Source of all values: a machine-learned model estimating the named method's output, not calculations or measurements. Some random noise has been added.

The short answer is that the ML-estimated HSE06 binding energy (separated minus paired, all defects neutral) for Be on the Si sublattice and Be at a site normally held by Si side by side in SiGe is about 0.33 eV.
The table lists the ML-estimated HSE06 neutral binding energy (referenced to the two isolated neutral defects, positive if pairing is favoured) for an extra Ta atom between lattice sites in the first coordination shell of the vanadium interstitial in SiGe, ordered as zinc blende (the real alloy is random) as about 1.1 eV.
With exchange and correlation described by ML-estimated HSE06, the defect-pair binding energy for SiGe containing Ca occupying one Ge site and Fe on the Si sublattice as nearest neighbours (remark: all defects neutral) is about 1.66 eV.
Using ML-estimated HSE06, we find that the neutral-interstitial binding energy for Ge containing one Na atom in an interstitial position attached to the dopant-decorated vacancy MgV is about 1.65 eV.
For the complex formed when the Cu_i defect joins a vacant site bordered by one Mg in substitutional positions in Ge, we find the ML-estimated HSE06 trapping energy (energy released when the neutral cluster binds one more neutral interstitial) to be 2.1 eV.
For the complex formed when the Mn_i defect joins a monovacancy with three Te substituted in its first shell in silicon, the ML-estimated HSE06 incremental binding energy (separate cluster and interstitial minus the combined complex, all neutral) is about 0.8 eV.
[ML-estimated HSE06] The complex binding energy (sum of the two neutral formation energies minus that of the neutral pair) for interstitial S and the Co_i defect side by side in SiGe (F-43m) is 1.2 eV.
